Machine-learning estimates (not simulated directly):

Calculations on cubic BaF$_3$ [Fm-3m, #225] with ML-r2SCAN+SOC yield a magnitude of the valence-band spin splitting of 0.00 meV.